* Al₂Mg₂Rh₂Y₅ (P-3m1): ML-r2SCAN meta-GGA shear modulus 29.1 GPa
* Mo3Sn2C2 (R-3m): ML-r2SCAN meta-GGA shear modulus 65 GPa
* Ag₆Fe₅Mg₂Sn₁₂ (C2/m): ML-r2SCAN meta-GGA shear modulus 27.7 GPa
* Sr4Co3O10 (P21/c): ML-r2SCAN meta-GGA shear modulus 56 GPa